Approximate values: calculated results with some random noise added.

Using approximate r2SCAN with HSE06 band edges, we find that the Schottky barrier Φp for ErAu on 4H-SiC(0001) (remark: this method failed its lab check; 4f levels left out) is 1.48 eV.
Within approximate r2SCAN with HSE06 band edges, the Schottky barrier Φp for a-Al2O3 with a Mg3Ni metal gate (remark: a learned potential made the glass; doubtful) comes to 5.2 eV.
For the hole injection barrier for the a-Ti0.9Al0.1O1.95/Ga2AsSb insulator-semiconductor interface (remark: a learned potential made the glass; this method failed its lab check), the approximate r2SCAN with hybrid band edges value is about 3.26 eV.
The approximate r2SCAN+rVV10 with HSE06 band edges functional places the Schottky barrier Φp for the Nb(110) (Im-3m)/RbBr(100) (Fm-3m) contact (remark: this method failed a lab check: a barrier's change between two metals on one substrate) at 4.92 eV.
At the approximate r2SCAN with HSE06 band edges level, the Schottky barrier Φp for HfSi2 in contact with β-Ga2O3(100) (remark: this method failed its lab check) is about 4.3 eV.
